A fitted model's guesses for materials that may not exist (not calculations).

Calculations on Sc2IrAuN (P4/mmm) with ML-r2SCAN yield an E_form of -1.14 eV/atom.
With ML-r2SCAN, we obtain for Lu3Tl on amorphous HfSiO4 (remark: a learned potential made the glass; this method failed a lab check) an effective work function (EWF) of 3.70 eV.
With ML-r2SCAN, we obtain for tetragonal Fe₂Ga₆Y₁₅Ge₄N₃ (P4/mmm, #123) a predicted electronic band gap of 0.00 eV.
Calculations on tetragonal In₄Cu₃Ta (P4/mmm, #123) with ML-r2SCAN yield a bulk modulus of 106 GPa.
Calculations on the (100) surface of HfTe2 (Fd-3m) with ML-r2SCAN yield a workfunction of 4.90 eV.
Calculations on Y2MnGa2 (Fmmm) with ML-r2SCAN yield an E_form of -0.56 eV/atom.
With ML-r2SCAN, we obtain for orthorhombic Be₂Pt₃La (Cmmm, #65) a shear elastic modulus of 72 GPa.
With ML-r²SCAN+rVV10, we obtain for 2L-AgTlP₂Se₆ (remark: this method failed a lab check) a work of adhesion of 0.269 J/m2.
With ML-r²SCAN+U, we obtain for monoclinic PbNpPuSrO₆ (P2₁/c, #14) a m_h* of 8.0 m_0.
With ML-r²SCAN+rVV10 with HSE06 band edges, we obtain for substitutional praseodymium on the dysprosium site (PrDy) in rhombohedral DyKS₂ (R3̄m, #166) (growth conditions most conducive to defect formation) (remark: further charges may be stable) a formation energy for E_F in the middle of the band gap of 0.06 eV.
Calculations on a zinc interstitial (Znᵢ) in rhombohedral zinc sulphide (R3m, #160) (growth conditions most conducive to defect formation) with ML-r²SCAN with HSE06 band edges (remark: further charges may be stable) yield a formation energy for E_F in the middle of the band gap of 2.25 eV.
Calculations on orthorhombic Y₃As₂S (Immm, #71) with ML-r2SCAN yield a bulk resistivity at room temperature of 17.1 uOhm cm.
Calculations on the tetragonal Ga₂AsP (112) [zincblende (110)]/TiO₂ (101) (P4₂/mnm) interface with ML-r²SCAN+rVV10 (remark: this method failed a lab check) yield an interfacial work of separation of 0.65 J/m2.
With ML-r²SCAN+rVV10, we obtain for hexagonal GaInCa₆Na₃Cs₃As₈ (P6₃mc, #186) an electron effective mass of 0.30 m_0.
Calculations on GaSe monolayer on a TiTe₂ electrode with ML-r²SCAN+rVV10 yield an unrelaxed work of separation W_sep of 0.25 J/m2.
With ML-r2SCAN, we obtain for orthorhombic V₃Ge₂Si₄ (C222, #21) a shear elastic modulus of 143 GPa.
Calculations on monoclinic BiEuLiS₃ (C2/m, #12) with ML-HSE06 yield a predicted electronic band gap of 1.06 eV.
Calculations on orthorhombic WNa₂S₄ (Pnma, #62) with ML-r²SCAN+rVV10 (remark: without LO-TO splitting) yield a maximum zone-center phonon frequency (no LO-TO splitting) of 496 1/cm.
With ML-r²SCAN with HSE06 band edges, we obtain for Br on O's site in In(SeO3)(OH) (P-1) (in the growth that favours it most) (remark: further charges may be stable) a formation energy for E_F in the middle of the band gap of 1.88 eV.
With ML-HSE06 + SOC, we obtain for Al0.875Ga0.125As0.1875Sb0.8125/In0.375Al0.625P on GaAs0.875Sb0.125(001) (remark: this method failed a lab check) a conduction band offset E_c(In₀.₃₇₅Al₀.₆₂₅P) − E_c(Al₀.₈₇₅Ga₀.₁₂₅As₀.₁₈₇₅Sb₀.₈₁₂₅) of -0.11 eV.
With ML-r²SCAN+D4, we obtain for orthorhombic BiErGeO₅ (Pbca, #61) a shear elastic modulus of 56 GPa.
Calculations on amorphous Si60Fe40 oxynitride with 18% N with ML-r²SCAN+rVV10 (remark: a learned potential made the glass) yield a Young's modulus (Y) of 91 GPa.
With ML-HSEsol, we obtain for tetragonal ordered Cd₀.₇₅Zn₀.₂₅Te (I4̄2m, #121) an E_form of -0.55 eV/atom.
With ML-r²SCAN+rVV10, we obtain for a Sn (100)/Sc-terminated ScB₂ (112̄1) stack (remark: this method failed a lab check) an interfacial work of separation of 1.75 J/m2.
Calculations on hexagonal boron sulfide (P6̄c2, #188) with ML-vdW-DF3-opt2 yield a predicted electronic band gap of 2.02 eV.
Calculations on the Te–Pb exchange defect in tetragonal InPb₄Te₅ (I4/mmm, #139) (charge: 0) with ML-r2SCAN yield a formation energy of a pair of neighbouring anti-site defects of 1.60 eV.
With ML-r²SCAN+rVV10 with HSE06 band edges, we obtain for R-3m YOF(0001) on P-3m1 ZrS2(0001) a valence band offset E_v(YOF) − E_v(ZrS₂) of -0.37 eV.
Calculations on rhombohedral Ga₂Rb₂GeO₆ (R3̄m, #166) with ML-r2SCAN yield a m_h* of 2.89 m_0.
Calculations on substitutional tin on the bismuth site (SnBi) in monoclinic Mo₅Bi₁₄O₃₆ (C2, #5) (growth conditions most conducive to defect formation) with ML-r²SCAN with HSE06 band edges (remark: further charges may be stable) yield a formation energy for E_F in the middle of the band gap of 1.21 eV.
With an ML model of a dielectric-dependent hybrid + SOC, we obtain for the interface of PbZr₀.₂₅Sn₀.₇₅O₃ with SrZr₀.₇₅Ti₀.₂₅O₃ (substrate: NdScO₃(001)) (remark: this method failed a lab check) a conduction band offset E_c(SrZr₀.₇₅Ti₀.₂₅O₃) − E_c(PbZr₀.₂₅Sn₀.₇₅O₃) of 0.44 eV.
Calculations on tetragonal Pt₅TaTi₄ (P4/mmm, #123) with ML-r2SCAN yield a predicted electronic band gap of 0.00 eV.
Calculations on the (100) surface of BeCdSi2P4 (I-4) (from the bulk band edges) with ML-HSE06 yield a VBM depth below vacuum of 5.75 eV.